# Neural-network predictions for real and hypothetical materials

## a-Si-P (34 at.% P, balance Si)
ML-r²SCAN results
remark: a learned potential made the glass
mass per unit volume: 3.19 g/cc

## a-ZTO (Zn:Sn = 69:31)
ML-r²SCAN+rVV10 results
remark: a learned potential made the glass
mass per unit volume: 6.06 g/cc

## Co-Ba-C metallic glass (15 at.% Ba and 7 at.% C, balance Co)
ML-r²SCAN results
remark: a learned potential made the glass
mass per unit volume: 6.98 g/cc

## a-As-Te-Se-Ge (26 at.% Te, 24 at.% Se and 15 at.% Ge, balance As)
ML-r²SCAN+rVV10 results
remark: a learned potential made the glass
mass per unit volume: 4.85 g/cc